Properties predicted by machine learning for possibly hypothetical materials (not first-principles results)

Compound & Space group & Case & Theory & Ionization potential [eV] \\
\hline
(10-11) SrMg$_2$F$_6$ surface & P-31m & from the bulk band edges & ML-r2SCAN meta-GGA & 9.34 \\
(01-12) Ta$_6$Si$_2$O$_{11}$ surface & P-3m1 & from the bulk band edges & ML-HSE06 hybrid DFT & 4.53 \\
(20-1) Na$_3$ScIn$_2$S$_6$ surface & C2/m & from the bulk band edges & ML-r2SCAN meta-GGA & 5.52 \\
(0001) Al(CO$_3$)F surface & P-6 & from the bulk band edges & ML-r2SCAN meta-GGA & 9.52 \\
MgCN2 & R-3m & (0001) surface, from the bulk band edges & ML-r2SCAN meta-GGA & 5.65 \\
(10-12) BiSnSbO$_6$ surface & P-31c & from the bulk band edges & ML-r2SCAN meta-GGA & 6.91 \\
Ba3WO6 & P-1 & (1-10) surface, from the bulk band edges & ML-r2SCAN meta-GGA & 4.44 \\
(101) SrAu$_2$F$_8$ surface & I422 & from the bulk band edges & ML-HSE06 hybrid DFT & 10.17 \\
(010) La$_2$AuScSe$_5$ surface & Cmc2$_1$ & from the bulk band edges & ML-HSE06 hybrid DFT & 5.64 \\
(110) CaI$_2$ surface & P4$_2$/mnm & from the bulk band edges & ML-HSE06 hybrid DFT & 7.33 \\
(110) Tl$_2$SCl$_6$ surface & Fm-3m & from the bulk band edges & ML-r2SCAN+rVV10 & 7.12 \\
SrTi10O20 & P-1 & (211) surface, from the bulk band edges & ML-r2SCAN+U & 4.34 \\
KCdGeP2 & P-1 & (100) surface, from the bulk band edges & ML-r2SCAN+rVV10 & 2.62 \\
(20-1) MgNb$_2$O$_6$ surface & C2/m & from the bulk band edges & ML-HSE06 hybrid DFT & 9.79 \\
(100) Ca$_3$Br$_5$Cl surface & P-4n2 & from the bulk band edges & ML-HSE06 hybrid DFT & 7.76 \\
(110) Al$_4$Cr$_2$O$_9$ surface & Immm & from the bulk band edges & ML-r2SCAN meta-GGA & 6.10 \\
rhombohedral ULa$_3$Rb$_3$Se$_8$ & R$\bar{3}$m & (11$\bar{2}$0) surface plane, from the bulk band edges & ML-HSE06 hybrid DFT & 4.65 \\
(001) ClSi$_4$ surface & P2$_1$/c & from the bulk band edges & ML-r2SCAN meta-GGA & 4.99 \\
(001) Mg$_2$AuGaS$_4$ surface & I-42m & from the bulk band edges & ML-HSE06 hybrid DFT & 7.24 \\
K12BeIn9Ga3P14 & Pm & (101) surface, from the bulk band edges & ML-HSE06 hybrid DFT & 3.40 \\
(2-10) Ag$_{16}$B$_{15}$NO$_{32}$ surface & P1 & from the bulk band edges & ML-r2SCAN meta-GGA & 5.76 \\
(10-1) MnGeO$_4$ surface & P2$_1$/c & from the bulk band edges & ML-HSE06 hybrid DFT & 8.90 \\
BaH2 & Pnma & (100) surface, from the bulk band edges & ML-HSE06 hybrid DFT & 5.48 \\
(10-17) Mn(H$_2$PO$_2$)$_2$ surface & R-3 & from the bulk band edges & ML-HSE06 hybrid DFT & 6.53 \\